ML-DFT (r2SCAN) gives the Mn-Co-Au compound Mn$_{2}$Co$_{2}$Au in P4/mbm, tetragonal (remark: without LO-TO splitting) a maximum zone-center phonon frequency (no LO-TO splitting) of 273 cm⁻¹.
ML-DFT (r2SCAN) predicts that Cu$_{2}$HgSiTe$_{4}$ in Pmn2$_{1}$, orthorhombic (remark: without LO-TO splitting) has a maximum zone-center phonon frequency (no LO-TO splitting) of 352 cm⁻¹.
ML-DFT (r2SCAN) gives BaCa2Nb2O8 in R-3 (remark: without LO-TO splitting) a maximum zone-center phonon frequency (no LO-TO splitting) of 853 cm⁻¹.
ML-DFT (r2SCAN) gives monoclinic LaAgP₄O₁₂ in P2₁/c, no. 14 (remark: without LO-TO splitting) a maximum zone-center phonon frequency (no LO-TO splitting) of 1313 cm⁻¹.
ML-DFT (r2SCAN) predicts that SmDyNb$_{2}$O$_{8}$ (samarium dysprosium niobium oxide) in P$\bar{6}$m2, hexagonal (remark: without LO-TO splitting) has a maximum zone-center phonon frequency (no LO-TO splitting) of 818 cm⁻¹.
ML-DFT (r2SCAN) predicts that Y$_{16}$CrO$_{33}$ (yttrium chromium oxide) in P6$_{3}$, hexagonal (remark: without LO-TO splitting) has a maximum zone-center phonon frequency (no LO-TO splitting) of 800 cm⁻¹.
ML-r2SCAN+rVV10 predicts that VTe$_{4}$ (vanadium telluride) in P4/ncc, tetragonal (remark: without LO-TO splitting) has a maximum zone-center phonon frequency (no LO-TO splitting) of 233 cm⁻¹.
ML-DFT (r2SCAN) predicts that Sr$_{3}$HfMo$_{2}$O$_{14}$ (strontium hafnium molybdenum oxide) in R32, rhombohedral (remark: without LO-TO splitting) has a maximum zone-center phonon frequency (no LO-TO splitting) of 946 cm⁻¹.
ML-DFT (r2SCAN) gives CaSiAs$_{2}$ in P4$_{1}$2$_{1}$2, tetragonal (remark: without LO-TO splitting) a maximum zone-center phonon frequency (no LO-TO splitting) of 429 cm⁻¹.
ML-DFT (r2SCAN) predicts that FrAsO$_{2}$ in Pbcm, orthorhombic (remark: without LO-TO splitting) has a maximum zone-center phonon frequency (no LO-TO splitting) of 799 cm⁻¹.
ML-r2SCANh predicts that ThCd8Si7N16 in P21 (remark: without LO-TO splitting) has a maximum zone-center phonon frequency (no LO-TO splitting) of 982 cm⁻¹.
ML-DFT (r2SCAN) predicts that Rb$_{2}$Mg$_{2}$FeH$_{8}$ (rubidium magnesium iron hydride) in Pbam, orthorhombic (remark: without LO-TO splitting) has a maximum zone-center phonon frequency (no LO-TO splitting) of 1732 cm⁻¹.
ML-r2SCAN0 gives Ac$_{2}$Mo$_{3}$O$_{12}$ (actinium molybdenum oxide) in C222, orthorhombic (remark: without LO-TO splitting) a maximum zone-center phonon frequency (no LO-TO splitting) of 992 cm⁻¹.
ML-r2SCAN+rVV10 predicts that BaMgSnS$_{3}$ (barium magnesium tin sulfide) in P2$_{1}$/m, monoclinic (remark: without LO-TO splitting) has a maximum zone-center phonon frequency (no LO-TO splitting) of 370 cm⁻¹.
ML-DFT (r2SCAN) gives Sr$_{2}$AlSbO$_{5}$ in Pbcm, orthorhombic (remark: without LO-TO splitting) a maximum zone-center phonon frequency (no LO-TO splitting) of 876 cm⁻¹.
ML-DFT (r2SCAN) predicts that WTe3O12 in P-1 (remark: without LO-TO splitting) has a maximum zone-center phonon frequency (no LO-TO splitting) of 930 cm⁻¹.